Throughout this document, values are a machine-learned model's estimates of what the named functional would produce, not calculations or measurements. Some random noise has been added.

Based on ML-r²SCAN+rVV10, the relaxed separation work for the NiAl(110)/Sc2O3(110) interface after the addition of an amount of F equivalent to 2/3 ML (remark: this method failed a lab check: a work of adhesion's change between two substrates) is estimated at about 1.6 J/m^2.
Within the ML-r²SCAN+rVV10 approximation, the film-substrate work of separation (including relaxation, with the impurity remaining on the surface where it is more stable) for Mo(110) on tetragonal zirconia-structured ZrO2(101) with N at 5.9 atoms per nm² where the two meet (remark: this method failed a lab check: a work of adhesion's change between two substrates) takes the value 1.31 J/m^2.
Within the ML-HSE06 approximation, the binding energy Eb (neutral defects, positive means attraction) for a defect pair of a chromium interstitial and a chlorine substitutional (Cr_i–Cl_Si) in Si takes the value 1.9 eV.
The binding energy (positive if they attract) (between neutral defects) for the Clᵢ–S_C center in 3C-carborundum, according to ML-HSE06, is 1.82 eV.
In the ML-r2SCAN description of P substituting for Si at the Ni4B3 (relaxed from COD 1510942)/Si(001) interface (remark: an idealized interface), the segregation energy (minimum dopant energy over interface sites minus its energy within the semiconductor) is about -0.6 eV.
The ML-r2SCAN number for the interfacial segregation energy (energy at the preferred interface site, taking the semiconductor interior as zero) of one Mn atom in an interstitial position at the interface of Si(110) with an overlayer of ErSi (CrB type) (remark: an idealized interface) is about -1.6 eV.
With the ML-r2SCAN functional, the bulk-to-interface transfer energy (dopant energy at the best interface site minus that in the semiconductor) for an interface between Ta2B (relaxed from COD 1511330) and Si(111) containing an interstitial Cl atom (remark: an idealized interface) works out to -3.4 eV.
Density functional theory with ML-HSE06 puts the pair binding energy (positive means attraction) for neutral pair from neutral constituents for a nearest-neighbor Zn_{i}–V_{Hf} pair in ordered Hf0.5Zr0.5O2 (Pc, #7, compositionally ordered alloy) at 9.0 eV.
